Estimates from a network trained on simulations for possibly hypothetical materials:

With ML-r²SCAN+rVV10, we obtain for a-In-Sn-Mg-O (cation ratio In:Sn:Mg = 44:44:12) (remark: a learned potential made the glass) a material density of 6.45 g cm⁻³.
With ML-r²SCAN+rVV10, we obtain for amorphous B58Al31Si11 oxide (remark: a learned potential made the glass) a material density of 2.19 g cm⁻³.